Output of a DFT surrogate for real and hypothetical materials (not first-principles results):

We ran ML-r2SCAN+U on HfCoFe2O6 in P2_1/c (remark: without LO-TO splitting) and found that its highest phonon wavenumber at q = 0 (without LO–TO splitting) is 701 cm^-1.